CsLiIrF6 in P312, no. 149 / ML-r2SCAN shifted to the HSE06 gap / birefringence at 589 nm: 0.029
TlTaBr6 in C2/c, no. 15 / ML-r2SCAN+rVV10 shifted to the HSE06 gap / birefringence at 589 nm: 0.095
RbMnScSe3 in Cmcm, no. 63 / ML-r2SCAN+rVV10 shifted to the HSE06 gap / birefringence at 589 nm: 0.37
AgBa2AlCl4 in P1, no. 1 / ML-r2SCAN+rVV10 shifted to the HSE06 gap / birefringence at 589 nm: 0.45
Sr2BiGdO6 in C2/m, no. 12 / ML-r2SCAN shifted to the HSE06 gap / birefringence at 589 nm: 0.027
Cs2NiPu3O12 in P-1, no. 2 / ML-r2SCAN+U shifted to the HSE06 gap / birefringence at 589 nm: 0.26
FrNaI2 in R-3m, no. 166 / ML-r2SCAN shifted to the HSE06 gap with spin–orbit coupling / birefringence at 589 nm: 0.0122
C10H22N2O in C2/c, no. 15 / ML-r2SCAN+rVV10 shifted to the HSE06 gap / birefringence at 589 nm: 0.033
RaAl4Co2IrO12 in P1, no. 1 / ML-r2SCAN shifted to the HSE06 gap / birefringence at 589 nm: 0.55
CuH18Pb4C3N10O4 in P1, no. 1 / ML-r2SCAN+rVV10 shifted to the HSE06 gap / birefringence at 589 nm: 0.132
PbCu3P2O8Cl2 in Ibam, no. 72 / ML-r2SCAN shifted to the HSE06 gap / birefringence at 589 nm: 0.102
La2Zr2O5Te2 in I4/mmm, no. 139 / ML-r2SCAN shifted to the HSE06 gap / birefringence at 589 nm: 0.088
SeMn2Ti2O7 in Imm2 / ML-r2SCAN+U shifted to the HSE06 gap / birefringence at 589 nm: 0.240
ZnGaF5 in P2_12_12_1, no. 19 / ML-r2SCAN shifted to the HSE06 gap / birefringence at 589 nm: 0.0051
Bi3CoSiS7 in Ima2, no. 46 / ML-r2SCAN shifted to the HSE06 gap / birefringence at 589 nm: 0.39
ZnSbO2Br in P2_1/m, no. 11 / ML-r2SCAN+rVV10 shifted to the HSE06 gap / birefringence at 589 nm: 0.143
AlPo in P6_3/mmc, no. 194 / ML-r2SCAN+rVV10 shifted to the HSE06 gap / birefringence at 589 nm: 0.29
C14H8Cl5O3AsS in P-1 / ML-r2SCAN+rVV10 shifted to the HSE06 gap / birefringence at 589 nm: 0.29
Cs3Ga(HPO4)(PO4)(OH) in C2/m, no. 12 / ML-r2SCAN shifted to the HSE06 gap / birefringence at 589 nm: 0.0225
CdAl2O4 in I-4, no. 82 / an ML model of an independent-particle absorption spectrum (r2SCAN, shifted to HSE06's gap) / birefringence at 589 nm: 0.0141
YHSe in P63/mmc / ML-r2SCAN shifted to the HSE06 gap / birefringence at 589 nm: 0.056
SrAgScSe3 in C2/m / ML-r2SCAN shifted to the HSE06 gap / birefringence at 589 nm: 0.181
K3SmGe2O7 in P6_3/mcm, no. 193 / ML-r2SCAN shifted to the HSE06 gap / birefringence at 589 nm: 0.0059
BaCaCu(PO4)2 in P-1, no. 2 / ML-r2SCAN shifted to the HSE06 gap / birefringence at 589 nm: 0.075